Estimated by a model fitted to DFT

Crystal; Functional; Remark; Work of separation W_sep [J m-2]
I4/mmm NbPd3(112) on Pnma SnSe(100); surrogate r2SCAN+rVV10; this method failed a lab check: work of separation; 1.56
orthorhombic BaTiO3 (010) grown on K2SiF6 (111); surrogate r2SCAN+rVV10; -; 0.31
Ti2GaN (10-10) grown on CuInSe2 (101); surrogate r2SCAN+rVV10; this method failed a lab check: work of separation; 1.21
PtSe2 (0001) grown on KCuO2 (110); surrogate r2SCAN+rVV10; this method failed a lab check: work of separation; 0.27
YI3 (0001) grown on cubic ZrO2 (111); surrogate r2SCAN+rVV10; -; 0.31
BaZnO2 (01-12) grown on InP (110); surrogate r2SCAN+rVV10; -; 1.12
TiAl3 (101) grown on V3Sb (100); surrogate r2SCAN+rVV10; -; 3.75
Im-3m Nb(100) on P4/nmm LaOCl(001); surrogate r2SCAN+rVV10; this method failed a lab check: work of separation; 0.76
CoSn2 (110) grown on Sr (10-11); surrogate r2SCAN+rVV10; -; 1.95
RuO2 (100) grown on LaRh2 (110); surrogate r2SCAN+rVV10; -; 3.56
Pnma Sr2Si(100) on Fm-3m MgO(100); surrogate r2SCAN+rVV10; -; 0.36
Fddd TiSi2(010) on C2/m TiO(001); surrogate r2SCAN+rVV10; -; 2.38